{"compound": "HgPtF6", "space_group": "#9", "method": "ML-r²SCAN", "average electron effective mass [m0]": 1.2}
{"compound": "Na5USe5", "space_group": "#12", "method": "ML-r2SCAN+rVV10", "average electron effective mass [m0]": 7}
{"compound": "C14H10BrN3O3S", "space_group": "#2", "method": "ML-r2SCAN+rVV10", "average electron effective mass [m0]": 8}
{"compound": "SeOF2", "space_group": "#4", "method": "ML-r2SCAN+rVV10", "average electron effective mass [m0]": 2.2}
{"compound": "Zn2GeF6", "space_group": "#162", "method": "ML-r²SCAN", "average electron effective mass [m0]": 0.6}
{"compound": "NH4V(NH3)O(PO4)", "space_group": "#81", "method": "ML-r2SCAN+U", "average electron effective mass [m0]": 15}
{"compound": "Cs4CeO4", "space_group": "#2", "method": "ML-r²SCAN", "average electron effective mass [m0]": 7}
{"compound": "TlIrBr6", "space_group": "#148", "method": "ML-r²SCAN", "average electron effective mass [m0]": 1.0}
{"compound": "HgAl2S4", "space_group": "#82", "system": "carriers: both", "method": "ML-HSE06 with spin-orbit coupling where it matters", "average electron effective mass [m0]": 0.3}
{"compound": "Rb4MoF10", "space_group": "#8", "method": "ML-r²SCAN", "average electron effective mass [m0]": 19}
{"compound": "C7H11KO9S", "space_group": "#2", "method": "ML-r2SCAN+rVV10", "average electron effective mass [m0]": 8}
{"compound": "C8H9IO2", "space_group": "#36", "method": "ML-r2SCAN+rVV10", "average electron effective mass [m0]": 4}
{"compound": "CsKPdF6", "space_group": "#6", "method": "ML-r²SCAN", "average electron effective mass [m0]": 8}
{"compound": "AlNbCl8", "space_group": "#63", "method": "ML-r2SCAN+rVV10", "average electron effective mass [m0]": 8}
{"compound": "Pb3Cu8ZnO8", "space_group": "#43", "method": "ML-r2SCAN+U", "average electron effective mass [m0]": 0.9}
{"compound": "MnCdIn2Cu2Se6", "space_group": "C2221", "method": "ML-r2SCAN+rVV10", "average electron effective mass [m0]": 0.12}
{"compound": "LaAgTeSe", "space_group": "#35", "method": "ML-r2SCAN+rVV10", "average electron effective mass [m0]": 0.6}
{"compound": "KAgCaCl4", "space_group": "#20", "method": "ML-r2SCAN+rVV10", "average electron effective mass [m0]": 0.5}
{"compound": "LiNi(SO4)F", "space_group": "#2", "method": "ML-r2SCAN+U", "average electron effective mass [m0]": 27}
{"compound": "C11H11NO3S", "space_group": "#2", "method": "ML-r2SCAN+rVV10", "average electron effective mass [m0]": 7}
{"compound": "ordered Rb1.5Cs0.5O", "space_group": "#12", "method": "ML-r2SCAN+rVV10", "average electron effective mass [m0]": 0.4}
{"compound": "Rb2CaCl4", "space_group": "#15", "method": "ML-r2SCAN+rVV10", "average electron effective mass [m0]": 0.5}
{"compound": "Na2Co(PO4)F", "space_group": "#176", "method": "ML-r2SCAN+U", "average electron effective mass [m0]": 31}
{"compound": "Tl2MoSe4", "space_group": "Cmce", "method": "ML-r2SCAN+rVV10", "average electron effective mass [m0]": 1.2}